We used a machine-learned model to estimate what the named method would give for every value below; these are not calculations or measurements. Some random noise has been added.

As for a Ga–Zn defect pair (Ga_Ge–Znᵢ) in diamond-cubic germanium, the Eb for neutral pair from neutral constituents (> 0 is attractive) with surrogate HSE06 comes out at about 1.4 eV.
With surrogate r2SCAN, the interface segregation energy (lowest-energy interface site minus semiconductor bulk site) for substitutional indium at the interface between hafnium nitride (rock salt) and silicon(110) (remark: an idealized interface) is -1.4 eV.
Density functional theory with surrogate r2SCAN puts the interfacial work of separation (both surfaces relaxed, impurity retained by the one that binds it more strongly) for molybdenum(110) bonded to Ti-terminated lead titanate (100) (tetragonal perovskite structure) with an amount of chlorine equivalent to 0.44 ML in between (remark: not checked against measurements) at 0.1 J m-2.
For a system consisting of the complex formed when an interstitial silver atom joins a monovacancy with three P substituted in its first shell in α-Ge, the surrogate HSE06 capture energy (drop in energy on adding one neutral interstitial to the neutral cluster) is 3.55 eV.
In the case of fluorine substituting for arsenic neighboring strontium substituting for aluminum (FAs–SrAl) in zinc-blende AlAs (F-43m, no. 216), the pair binding energy (neutral defects, energy cost of separating the pair) from surrogate HSE06 is 3.1 eV.
Estimated association energy (neutral pair from neutral constituents, > 0 is attractive) for the Ti–Si complex (Ti_{i}–Si_{N}) in h-BN (No. 194) (surrogate HSE06): 3.56 eV.
The surrogate r2SCAN prediction for the interfacial work of separation of the gold(111)/aluminum fluoride (01-12) (rhombohedral trifluoride structure) boundary decorated with 8.3 atoms of sulfur per square nanometre (remark: not checked against measurements) is about 0.09 J m-2.
When the CuZn(110)/dinickel boride (101) (CuAl2 structure) interface after the addition of 10.5 nitrogen atoms per square nanometre (remark: this method has passed no lab check, and failed one on pairs that react) is treated with surrogate r²SCAN+rVV10, the relaxed work of separation (impurity left on the energetically preferred surface) is 1.9 J m-2.
